* GeC (F-43m, no. 216), Rh replacing Ge: an ML model of the study of a defect (r²SCAN, against HSE06's band edges, with one trapped carrier's self-interaction removed) (remark: further charges may be stable) mid-gap defect formation energy in the most favourable chemical-potential limit 4.10 eV
* Ta6Si2Ge2Mo9O50 (R3m, no. 160): ML-r²SCAN+rVV10 electron effective mass m* 2.47 m0
* C14Rb16N2OS (P2_1, no. 4): ML-r²SCAN+rVV10 electron effective mass m* 1.98 m0
* BiO(OFe)2 homobilayer: ML-r²SCAN+rVV10 (remark: this method failed a lab check) work of separation W_sep 0.393 J/m²